Values estimated by a neural network for materials that may not exist.

## yttrium carbide Y15C19 in P4/mnc
ML-DFT-r2SCAN results
αV/3 at 300 K: 7.3 ppm/K

## Li2Mn3Si3O10 in C2/c
ML-r2SCAN+U results
G-modulus: 43.4 GPa

## lithium magnesium selenide Li2MgSe2 in P3m1
ML-DFT-HSE06 results
ε_inf: 4.40

## strontium gallium antimonide Sr3GaSb3 in Cmce, antimony on the gallium site (Sb_Ga)
ML-DFT-HSE06 results
remark: further charges may be stable
trap level Et − Ev (0/−1): 0.73 eV

## a-(Al2O3)0.798(SrO)0.165(Nb2O5)0.037
ML-DFT-r2SCAN results
remark: a learned potential made the glass
static relative permittivity εr: 9.4

## orthorhombic InS(100) on a cubic YNiBi(100) substrate
ML-r2SCAN+rVV10 with HSE06 band edges results
valence band discontinuity ΔEv (positive if higher in InS): -1.94 eV

## LiHN2O2 in Pmmn
ML-DFT-HSE06 results
estimated band gap: 4.39 eV

## niobium rhenium telluride NbRe5Te8 in P1, (10-1) facet, from the bulk band edges
ML-r2SCAN+rVV10 results
valence band maximum below the vacuum level: 4.84 eV

## Sr6Pu2AlFe3O21 in Cmmm
ML-r2SCAN+U results
hole effective mass mp*: 2.61 m_0

## MnV7In7GaAu45 in I-4m2
ML-DFT-r2SCAN results
estimated band gap: 0.00 eV

## C11H15N3OS in P-1
ML-DFT-HSE06 results
estimated band gap: 3.92 eV

## glassy Te0.34Ta0.32Bi0.24La0.1Ox
ML-r2SCAN+rVV10 results
remark: a learned potential made the glass
Young modulus: 57 GPa

## LiB18N18 in C2/m
ML-DFT-r2SCAN results
estimated band gap: 0.00 eV

## calcium lithium iridium fluoride CaLi2IrF8 in P2/m
ML-DFT-HSE06 results
estimated band gap: 2.11 eV

## SrPt(PO4)2 in C2/m
ML-DFT-r2SCAN results
G-modulus: 45.9 GPa

## terbium niobium boride TbNbB4 in P6/mmm
ML-DFT-PBEsol results
bulk resistivity at room temperature: 7.7 μΩ cm

## CaSi10Sn3Pd6 in Ibam
ML-DFT-r2SCAN results
estimated band gap: 0.00 eV

## bilayer Zr5H2Se4
ML-r2SCAN+rVV10 results
remark: this method failed a lab check
work of adhesion: 0.433 J/m2

## magnesium cadmium antimonide Mg2CdSb2 in P4_2/nmc, (001) facet, from the bulk band edges
ML-r2SCAN+rVV10 results
valence band maximum below the vacuum level: 4.54 eV

## TaNi3 contact on Si(110), with interfacial Ag
ML-r2SCAN with HSE06 band edges results
remark: this method failed a lab check
n-type Schottky barrier: 0.55 eV

## Fm-3m LiI(110) on F-43m HfPdSn(110)
ML-r2SCAN+rVV10 with HSE06 band edges results
valence band discontinuity ΔEv (positive if higher in LiI): -2.95 eV

## manganese aluminum germanide Mn6AlGe in P4/mmm
ML-DFT-r2SCAN results
estimated band gap: 0.00 eV

## I4/mmm Ba2ZrS4(110) on F-43m BAs(111)B
ML-r2SCAN+rVV10 with HSE06 band edges results
valence band discontinuity ΔEv (positive if higher in Ba2ZrS4): -1.60 eV

## Mg2In3Ge4Au24 in C2/m
ML-DFT-r2SCAN results
intraband plasma frequency: 4.76 eV